# Surrogate-model predictions for real and hypothetical materials

V6Al3NbMg3 (F-43m, #216) by ML-r²SCAN → rms electron group velocity at EF 1.64 ×10⁵ m/s
W3Cu2Ga4Ti2Hf (R-3m, #166) by ML-r²SCAN → rms electron group velocity at EF 3.47 ×10⁵ m/s
Sr2PbSi2 (Cmmm) by ML-r²SCAN → rms electron group velocity at EF 7.38 ×10⁵ m/s
GaSc4Gd4SbC8 (P-6m2, #187) by ML-r²SCAN → rms electron group velocity at EF 3.86 ×10⁵ m/s
Cu2FeB3 (Pnma, #62) by ML-r²SCAN → rms electron group velocity at EF 2.98 ×10⁵ m/s
ZnY4Ge2C24 (P-62m, #189) by ML-r²SCAN → rms electron group velocity at EF 6.87 ×10⁵ m/s
VNiTi (Cmcm) by ML-r²SCAN → rms electron group velocity at EF 2.56 ×10⁵ m/s
NiSrGeN (P4/nmm, #129) by ML-r²SCAN → rms electron group velocity at EF 4.43 ×10⁵ m/s
Al4SbSe3 (I4/mmm) by ML-r2SCAN+rVV10 → rms electron group velocity at EF 8.6 ×10⁵ m/s
Ca3B2Al4 (C2/m, #12) by ML-r²SCAN → rms electron group velocity at EF 4.62 ×10⁵ m/s
Bi2In2Ca (P6_3/mmc, #194) by ML-r2SCAN+rVV10 → rms electron group velocity at EF 5.25 ×10⁵ m/s
AlAg3 (Pmmn, #59) by ML-r²SCAN → rms electron group velocity at EF 11.6 ×10⁵ m/s
Ba2RhNi3Ge4 (Amm2) by ML-r²SCAN → rms electron group velocity at EF 4.19 ×10⁵ m/s
Zn3Au4Ag (P4/mmm, #123) by ML-r²SCAN → rms electron group velocity at EF 13.4 ×10⁵ m/s
In12La4Si (I4mm, #107) by ML-r²SCAN → rms electron group velocity at EF 5.08 ×10⁵ m/s
Ni2CeCa (R3m, #160) by ML-r2SCAN+rVV10 → rms electron group velocity at EF 2.03 ×10⁵ m/s
Al2IrSr (R3m, #160) by ML-r²SCAN → rms electron group velocity at EF 6.83 ×10⁵ m/s
IrHf2Ti (P4_2/mmc, #131) by ML-r²SCAN → rms electron group velocity at EF 2.75 ×10⁵ m/s
Ni5SiTe2 (I4/mmm) by ML-r2SCAN+rVV10 → rms electron group velocity at EF 3.83 ×10⁵ m/s
Zr3Si3Ga2 (Cmcm, #63) by ML-r²SCAN → rms electron group velocity at EF 4.28 ×10⁵ m/s
Pt5Sn5LaSr (P6_3/m, #176) by ML-r²SCAN → rms electron group velocity at EF 4.58 ×10⁵ m/s
Ti3Mn2Ru (P4/mmm) by ML-r²SCAN → rms electron group velocity at EF 3.88 ×10⁵ m/s
TaSnSe4 (P2/m, #10) by ML-r2SCAN+rVV10 → rms electron group velocity at EF 5.27 ×10⁵ m/s
Ru2AlMg2 (I4/mmm) by ML-r²SCAN → rms electron group velocity at EF 4.80 ×10⁵ m/s